# Surrogate-model predictions for real and hypothetical materials (not first-principles results)

[ML-r2SCAN+rVV10 with HSE06 band edges] ScSbSe3 (space group P21/m), C on Sb's site (remark: further charges may be stable): (0/-) thermodynamic transition level above the valence band edge = 0.00 eV